Surrogate-model predictions

Q: What does estimated r2SCAN+rVV10 give for a R-3c Zr3O(10-11)/Pm-3m ScRh3(110) stack?
A: The work per unit area to separate the interface into two free surfaces is 4.82 J/m^2.

Q: What does estimated r2SCAN+rVV10 give for a Pm-3m TiIr3(100)/I41/a CaWO4(001) stack (remark: this method failed a lab check: work of separation)?
A: The work per unit area to separate the interface into two free surfaces is 1.94 J/m^2.

Task: estimate the estimated r2SCAN+rVV10 result for a P63/mcm Y5Si3(10-10)/P63/mmc Nb2GaC(0001) stack.
Answer: work per unit area to separate the interface into two free surfaces 3.77 J/m^2

Task: estimate the estimated r2SCAN+rVV10 result for C2/m Ta2Te3(20-1) on Fm-3m Ir(111).
Answer: work per unit area to separate the interface into two free surfaces 1.32 J/m^2

Task: estimate the estimated r2SCAN+rVV10 result for the interface between Sb(0001) and Nb-terminated Nb2AlC(0001) (211 MAX structure) (remark: this method has passed no lab check, and failed one on pairs that react).
Answer: reversible work per unit area to separate the interface into two free surfaces 2.22 J/m^2

Task: estimate the estimated r2SCAN+rVV10 result for a Pnma GeS(100)/Fm-3m Cs2SnCl6(111) stack.
Answer: work per unit area to separate the interface into two free surfaces 0.27 J/m^2

Task: estimate the estimated r2SCAN+rVV10 result for a R-3m KPrO2(0001)/Pmn21 Cu3PSe4(010) stack.
Answer: work per unit area to separate the interface into two free surfaces 0.46 J/m^2

Task: estimate the estimated r2SCAN+rVV10 result for TiN(001) on YF3(001) (β-YF3 structure) (remark: this method failed a lab check: a work of adhesion's change between two substrates).
Answer: reversible work per unit area to separate the interface into two free surfaces 1.02 J/m^2

Task: estimate the estimated r2SCAN+rVV10 result for an I41/amd Sn(100)/F-43m AlAs(110) stack (remark: this method failed a lab check: work of separation).
Answer: work per unit area to separate the interface into two free surfaces 0.74 J/m^2

Task: estimate the estimated r2SCAN+rVV10 result for a P4/nmm InBi(001)/Fm-3m LaBi(100) stack.
Answer: work per unit area to separate the interface into two free surfaces 0.64 J/m^2

Task: estimate the estimated r2SCAN+rVV10 result for I4/mcm Ta2Si(101) on Im-3m W(111).
Answer: work per unit area to separate the interface into two free surfaces 5.13 J/m^2

Q: What does estimated r2SCAN+rVV10 give for a Cmcm CsCuO(100)/Aea2 Si2CN4(100) stack?
A: The work per unit area to separate the interface into two free surfaces is 1.07 J/m^2.

Task: estimate the estimated r2SCAN+rVV10 result for I-42m V3S(101) on C2/m ZnV2O6(001) (remark: this method failed a lab check: work of separation).
Answer: work per unit area to separate the interface into two free surfaces 2.4 J/m^2

Q: What does estimated r2SCAN+rVV10 give for a P-3m1 TiTe2(0001)/R-3m LaSb5O12(10-14) stack (remark: this method failed a lab check: work of separation)?
A: The work per unit area to separate the interface into two free surfaces is 0.2 J/m^2.

Q: What does estimated r2SCAN+rVV10 give for a C2/m Zn2V2O7(110)/I41/amd TiO2(101) stack?
A: The work per unit area to separate the interface into two free surfaces is 0.97 J/m^2.

Q: What does estimated r2SCAN+rVV10 give for a C2/c Cu6Sn5(100)/C2/c LiTa3O8(110) stack (remark: this method failed a lab check: work of separation)?
A: The work per unit area to separate the interface into two free surfaces is 0.7 J/m^2.

Task: estimate the estimated r2SCAN+rVV10 result for Pm-3m FeNi3(111) on Pca21 PtGeSe(100) (remark: this method failed a lab check: work of separation).
Answer: work per unit area to separate the interface into two free surfaces 2.56 J/m^2

Task: estimate the estimated r2SCAN+rVV10 result for an I4/mcm CoSn2(101)/Fm-3m Al(100) stack.
Answer: work per unit area to separate the interface into two free surfaces 1.55 J/m^2

Q: What does estimated r2SCAN+rVV10 give for a P-421c Pd4Se(001)/Fd-3m YPt2(100) stack?
A: The work per unit area to separate the interface into two free surfaces is 4.36 J/m^2.

Task: estimate the estimated r2SCAN+rVV10 result for an I4/mmm CsAuCl3(112)/R-3m BaTiF6(10-10) stack.
Answer: work per unit area to separate the interface into two free surfaces 0.16 J/m^2

Q: What does estimated r2SCAN+rVV10 give for Pm-3m Pd3Sn(100) on Fm-3m Pd(100)?
A: The work per unit area to separate the interface into two free surfaces is 4.09 J/m^2.

Q: What does estimated r2SCAN+rVV10 give for Cc Cu2GeS3(010) on R-3 Y6WO12(10-11)?
A: The work per unit area to separate the interface into two free surfaces is 1.12 J/m^2.

Q: What does estimated r2SCAN+rVV10 give for Pnnm OsP2(001) on P-3m1 Ba5Nb4O15(0001)?
A: The work per unit area to separate the interface into two free surfaces is 1.01 J/m^2.

Task: estimate the estimated r2SCAN+rVV10 result for P-6m2 ZrTe(10-10) on P42/mmc PtS(110) (remark: this method failed a lab check: work of separation).
Answer: work per unit area to separate the interface into two free surfaces 0.76 J/m^2

Task: estimate the estimated r2SCAN+rVV10 result for a Pnma SrRuO3(010)/I41md NbAs(001) stack.
Answer: work per unit area to separate the interface into two free surfaces 4.58 J/m^2

Task: estimate the estimated r2SCAN+rVV10 result for a P-3m1 ThCu2P2(10-11)/P42/mnm NiF2(100) stack.
Answer: work per unit area to separate the interface into two free surfaces 0.7 J/m^2

Q: What does estimated r2SCAN+rVV10 give for Im-3 IrP3(100) on P31c Si3N4(10-10)?
A: The work per unit area to separate the interface into two free surfaces is 2.52 J/m^2.

Q: What does estimated r2SCAN+rVV10 give for a Pm-3m RuAl(111)/Fm-3m NiSi2(110) stack?
A: The work per unit area to separate the interface into two free surfaces is 4.43 J/m^2.

Q: What does estimated r2SCAN+rVV10 give for P2/c YTaO4(010) on C2/c LaNbO4(22-1)?
A: The work per unit area to separate the interface into two free surfaces is 1.53 J/m^2.

Task: estimate the estimated r2SCAN+rVV10 result for a R-3c Al6Ge5(10-11)/R-3 MnTiO3(01-12) stack.
Answer: work per unit area to separate the interface into two free surfaces 1.65 J/m^2

Q: What does estimated r2SCAN+rVV10 give for a P63/mmc Mg(10-10)/R-3m Ti5Al2C3(0001) stack?
A: The work per unit area to separate the interface into two free surfaces is 2.83 J/m^2.

Q: What does estimated r2SCAN+rVV10 give for I4/mcm Ir3Si(101) on Cmce KO(111) (remark: this method failed a lab check: work of separation)?
A: The work per unit area to separate the interface into two free surfaces is 0.67 J/m^2.